# Predictions of a model fitted to DFT for materials that may not exist (not calculations)

## LaCoCl7 (P2_1/c, No. 14)
ML-r2SCAN+U shifted to the HSE06 gap results
refractive index at 589 nm: 2.32

## Ba3Ag2Ga2O5Se2 (C2/c, No. 15)
ML-r2SCAN shifted to the HSE06 gap results
refractive index at 589 nm: 2.29

## KBaUS4 (I4mm, No. 107)
ML-r2SCAN+rVV10 shifted to the HSE06 gap results
refractive index at 589 nm: 2.56

## Na3Ag3As2 (R-3m, No. 166)
ML-r2SCAN shifted to the HSE06 gap results
refractive index at 589 nm: 3.96

## K7CaY2B15O30 (R32, No. 155)
ML-r2SCAN shifted to the HSE06 gap results
refractive index at 589 nm: 1.54

## Y2TeSeCl2 (P3m1)
ML-r2SCAN shifted to the HSE06 gap + SOC results
refractive index at 589 nm: 2.50

## C18H16BNO4 (Cc, No. 9)
ML-r2SCAN+rVV10 shifted to the HSE06 gap results
refractive index at 589 nm: 1.89

## CaFeO2 (R-3m, No. 166)
ML-r2SCAN+U shifted to the HSE06 gap results
refractive index at 589 nm: 2.09

## Zn24Ni7HgO32 (P-1)
ML-r2SCAN+U shifted to the HSE06 gap results
refractive index at 589 nm: 2.13

## CaIrTeO6 (P-31c)
ML-r2SCAN shifted to the HSE06 gap results
refractive index at 589 nm: 2.03

## K3Sb2Cl9 (P2_1/c, No. 14)
ML-r2SCAN+rVV10 shifted to the HSE06 gap results
refractive index at 589 nm: 1.99

## Ba2ZrGa2O2F10 (P-1, No. 2)
ML-r2SCAN shifted to the HSE06 gap results
refractive index at 589 nm: 1.60

## C8H12N2S2Zn2 (Cmc2_1, No. 36)
ML-r2SCAN+rVV10 shifted to the HSE06 gap results
refractive index at 589 nm: 1.94

## CsRbTe (P-62m, No. 189)
ML-r2SCAN shifted to the HSE06 gap results
refractive index at 589 nm: 2.10

## Li2AgTaCl8 (P-1)
ML-r2SCAN+rVV10 shifted to the HSE06 gap results
refractive index at 589 nm: 2.11

## KAsTeO6 (P312, No. 149)
ML-r2SCAN shifted to the HSE06 gap results
refractive index at 589 nm: 1.74

## NaZn2F5 (Cmcm, No. 63)
ML-r2SCAN shifted to the HSE06 gap results
refractive index at 589 nm: 1.45

## Cs2PaF7 (C2/c, No. 15)
ML-r2SCAN shifted to the HSE06 gap + SOC results
refractive index at 589 nm: 1.60

## CsKFe2Ni2Cl12 (Pmm2)
ML-r2SCAN+U shifted to the HSE06 gap results
refractive index at 589 nm: 1.93

## SrLa2CoO6 (I4_1md, No. 109)
ML-r2SCAN+U shifted to the HSE06 gap results
refractive index at 589 nm: 2.72

## ZrI2F10 (C2221)
ML-r2SCAN+rVV10 shifted to the HSE06 gap results
refractive index at 589 nm: 1.69

## Na3Cd4GaF14 (P21)
ML-r2SCAN shifted to the HSE06 gap results
refractive index at 589 nm: 1.49

## CsCoPbWCl9 (C2/c, No. 15)
ML-r2SCAN+U+rVV10 shifted to the HSE06 gap results
refractive index at 589 nm: 2.04

## Sr3GeO4 (Pmn2_1, No. 31)
ML-r2SCAN shifted to the HSE06 gap results
refractive index at 589 nm: 2.01

## RbSrTaS4 (P2_1/m, No. 11)
ML-r2SCAN+rVV10 shifted to the HSE06 gap results
refractive index at 589 nm: 2.25

## ScBiTe3 (Pnma, No. 62)
an ML model of an independent-particle absorption spectrum (r2SCAN+D4, shifted to HSE06's gap) results
refractive index at 589 nm: 4.86

## C11H20AuBrN2 (C2/c, No. 15)
ML-r2SCAN+rVV10 shifted to the HSE06 gap results
refractive index at 589 nm: 1.77

## Rb3InO3 (P-1, No. 2)
ML-r2SCAN shifted to the HSE06 gap results
refractive index at 589 nm: 1.78

## MgSrF4 (I4_1md, No. 109)
ML-r2SCAN+U shifted to the HSE06 gap results
refractive index at 589 nm: 1.42

## Li2TeO3 (lithium tellurite) (C2/m, No. 12)
ML-r2SCAN+rVV10 shifted to the HSE06 gap results
refractive index at 589 nm: 1.90

## La3Ga5O12 (Ia-3d)
ML-r2SCAN shifted to the HSE06 gap results
refractive index at 589 nm: 1.96

## Na2CdBr4 (Cmmm, No. 65)
ML-r2SCAN+rVV10 shifted to the HSE06 gap results
refractive index at 589 nm: 1.82